Estimates for ideal, clean interfaces

Fm-3m Pt(110) deposited on Fm-3m Ca(100)
functional: ML-estimated r2SCAN+rVV10
work of separation: 4.12 J/m²

β-YF3-type YF3(010)–Rh(001) interface
functional: ML-estimated r2SCAN+rVV10
remark: this method failed a lab check: a work of adhesion's change between two substrates
work of separation: 0.58 J/m²

Pm-3m HoHg(100) deposited on I41/a BaWO4(001)
functional: ML-estimated r2SCAN+rVV10
remark: this method failed a lab check: work of separation
work of separation: 1.61 J/m²

P21/m Ir4Si5(10-1) deposited on Im-3m W(100)
functional: ML-estimated r2SCAN+rVV10
work of separation: 4.6 J/m²

P4/mmm CuAu(001) deposited on Fm-3m Co2MnSi(110)
functional: ML-estimated r2SCAN+rVV10
work of separation: 3.43 J/m²

P4/mbm Hf3Si2(100) deposited on P42/mnm MoO2(100)
functional: ML-estimated r2SCAN+rVV10
work of separation: 2.99 J/m²

Zn(0001) on Sc-ended ScB2(0001) (aluminium diboride structure)
functional: ML-estimated r2SCAN+rVV10
remark: this method has passed no lab check, and failed one on pairs that react
work of separation: 2.42 J/m²

P63/mmc PtSn(10-11) deposited on Fm-3m Li3Sb(111)
functional: ML-estimated r2SCAN+rVV10
remark: this method failed a lab check: work of separation
work of separation: 1.67 J/m²